Estimates, from a fitted model

The ML-estimated formation enthalpy of RbCS2, for what it's worth, is -0.52 eV/at..
The ML-estimated formation enthalpy of Ni50Al35Nb15, for what it's worth, is -0.40 eV/at..
The ML-estimated formation enthalpy of Y2Mo3O9 (P2_1/c, monoclinic), for what it's worth, is -2.81 eV/at..
The ML-estimated formation enthalpy of Sr5As8, for what it's worth, is -0.94 eV/at..
The ML-estimated formation enthalpy of FeWF6, for what it's worth, is -2.56 eV/at..
The ML-estimated formation enthalpy of Cs2NaNdO6, for what it's worth, is -1.83 eV/at..
The ML-estimated formation enthalpy of Fe2Te3O8, for what it's worth, is -1.29 eV/at..